Output of a DFT surrogate for possibly hypothetical materials (not simulated directly).

Ra3PaNb5O18 [P321, no. 150] by ML-r²SCAN (remark: without LO-TO splitting) → highest-frequency Γ mode without LO–TO splitting 839 1/cm
non-crystalline 88.3SnO2·11.7Nb2O5 by ML-r²SCAN+rVV10 (remark: a learned potential made the glass) → mass density (ρ) 6.11 g/cc
Ti2Au [Cmm2], (110) surface by ML-r²SCAN → surface energy σ 1.97 J m-2
BaPt2Ge2 [C2/m, no. 12] by ML-r²SCAN → ħω_p 3.77 eV
Ta2Si15Mo14Pd3 [Cm] by ML-r²SCAN → compression modulus 227 GPa
Al2FeSi2 [P4/mbm], Fe and Al on each other's sites, charge: 0 by ML-r²SCAN → formation energy of a close antisite pair 2.22 eV
MoNi4 on diamond(111) by ML-r²SCAN → interfacial energy 3.25 J m-2
C14H12F3NO4 [P-1, no. 2] by ML-r²SCAN+rVV10 → conduction-band effective mass 9.1 m_0
non-crystalline 40.7ZrO2·18.5Y2O3·35.8HfO2·4.9Al2O3 by ML-r²SCAN+rVV10 (remark: a learned potential made the glass) → Young's modulus of elasticity 134 GPa
Zr2Ga2Sn [P42/mnm, no. 136] by ML-r²SCAN (remark: without LO-TO splitting) → highest-frequency Γ mode without LO–TO splitting 253 1/cm
SmCrO4 [R3m] by ML-r²SCAN+U → G 38.2 GPa
1L-antimonene/Tl(10-10) interface by ML-r²SCAN+rVV10 with HSE06 band edges (remark: this method failed a lab check) → barrier height Φ_Bn 0.58 eV
Ba2YAmO6 [Fm-3m, no. 225] by ML-r²SCAN → r2SCAN high-frequency relative permittivity 4.65
SiGaSn [F-43m, no. 216] by ML-r²SCAN+rVV10 → G 17.0 GPa
P [R-3m, no. 166], dilute-limit Cu incorporation by ML-r²SCAN+rVV10 → enthalpy of solution from the pure element 0.88 eV
Sc3Ti9Nb8Pd4 [Pm, no. 6] by ML-r²SCAN, quasi-harmonic to first order → r²SCAN orientation-averaged coefficient of linear thermal expansion at 300 K 8.5 ppm/K